Formula & Symmetry & System & Method & Result \\
\hline
PdIr7 & P-1 & - & ML-r2SCAN meta-GGA & ω_p 7.21 eV \\
ZnCr2O7 & P21 & (101) surface, from the bulk band edges & ML-r2SCAN meta-GGA & IP 8.81 eV \\